Predictions of a model fitted to DFT for materials that may not exist (not calculations).

crystal & theory & remark & Young's modulus [GPa] \\
\hline
a-Ge–P–S (8 at.% Ge, 20 at.% P and 72 at.% S) & ML-r2SCAN+rVV10 & a learned potential made the glass & 12.3 \\
Mo–Hf metallic glass (76 at.% Mo and 24 at.% Hf) & ML-r²SCAN & a learned potential made the glass; the modulus is about 15% above a fully relaxed glass's & 133 \\
a-LaTaAlO$_x$ (La:Ta:Al = 71:16:13) & ML-r2SCAN+rVV10 & a learned potential made the glass & 86 \\
a-Ag–Se–S (51 at.% Ag, 24 at.% Se and 25 at.% S) & ML-r2SCAN+rVV10 & a learned potential made the glass & 35.3 \\
a-AlTaSiO$_x$ (Al:Ta:Si = 74:14:12) & ML-r2SCAN+rVV10 & a learned potential made the glass & 135 \\
a-Ti–Si (23 at.% Ti and 77 at.% Si) & ML-r²SCAN & a learned potential made the glass; the modulus is about 15% above a fully relaxed glass's & 119 \\
a-HfTiAlLaO$_x$ (Hf:Ti:Al:La = 51:25:15:9) & ML-r2SCAN+rVV10 & a learned potential made the glass & 134 \\
amorphous titanium zirconium scandium oxide (Zr/(Ti+Zr+Sc) = 0.1, Sc/(Ti+Zr+Sc) = 0.06) & ML-r2SCAN+rVV10 & a learned potential made the glass & 127 \\
a-TaScO$_x$ (Ta:Sc = 68:32) & ML-r2SCAN+rVV10 & a learned potential made the glass & 104 \\
amorphous Al57B39P4 oxynitride with 66% N & ML-r2SCAN+rVV10 & a learned potential made the glass & 178 \\
amorphous In64Co22Zn14 oxide & ML-r2SCAN+rVV10 & a learned potential made the glass & 105 \\
a-In-Zn-Sn-O (cation ratio In:Zn:Sn = 54:24:22) & ML-r2SCAN+rVV10 & a learned potential made the glass & 110 \\
Mo–Fe–Lu–B metallic glass (52 at.% Mo, 12 at.% Fe, 11 at.% Lu and 25 at.% B) & ML-r²SCAN & a learned potential made the glass; the modulus is about 15% above a fully relaxed glass's & 166 \\
Fe–Ni–Si–P metallic glass (75 at.% Fe, 4 at.% Ni, 7 at.% Si and 14 at.% P) & ML-r²SCAN & a learned potential made the glass; the modulus is about 15% above a fully relaxed glass's & 149 \\
amorphous Sn68Ti32 oxide & ML-r2SCAN+rVV10 & a learned potential made the glass & 126 \\
a-P–Te–Se (28 at.% P, 37 at.% Te and 35 at.% Se) & ML-r2SCAN+rVV10 & a learned potential made the glass & 16.9 \\